Estimates, from a fitted model

# ML-estimated volume per atom [Å³]; ML-estimated highest phonon frequency [cm-1]; ML-estimated formation enthalpy [eV per atom]; ML-estimated thermal conductivity [W/(cm K)]; ML-estimated melting point [kelvins]
Ca2GdTaO6, 13.28 772 -3.5 0.023 2501
Al2Rb2As2O9, 16.30 1009 -2.4 0.022 1312
KSbH2O4, 12.09 2399 -1.6 0.021 961
LiAsCl6, 24.0 391 -1.0 0.014 384
Pb3SeI3Br, 35.2 140 -0.64 0.0029 785
CaH7IPd2O9, 10.84 2366 -1.1 0.016 725
Zn2AlHo, 18.62 257 -0.48 0.34 1271
Sn5GeB2, 20.6 470 0.01 0.23 776
Ru2Cs3Br9, 33.0 252 -1.2 0.0057 748
Ba8Yb2.08In5.92O19, 16.40 641 -2.7 0.022 1950
As4Sn9, 25.6 155 -0.09 0.18 613
Sr4BaS2O8F6, 14.57 1127 -3.2 0.013 1378
MgNa2Se2O, 21.0 548 -1.5 0.013 1011
Pr2Si1.47Al1.53O3.5N3.5, 12.45 1020 -2.5 0.034 1898
SrCuNiSi2O7, 12.37 1073 -2.5 0.032 1727
Ca2MnMoO6, 11.94 758 -2.7 0.023 1737
Lu5B2C5, 13.62 1361 -0.66 0.21 2380
HfSb2C3NO6F, 17.15 1708 -1.5 0.017 910
Li0.1Hf1.9TiN, 15.90 637 -1.0 0.20 2158
V6Si2Ge3O25, 13.59 1094 -2.3 0.037 1151
KCs2SbBr6, 39.4 192 -1.5 0.0032 850
Sn6NdY6, 27.6 197 -0.9 0.10 1842
Ag3Tb2KSe5, 25.1 205 -1.2 0.0069 1315
SnTl4I6, 38.9 95.9 -0.60 0.0028 637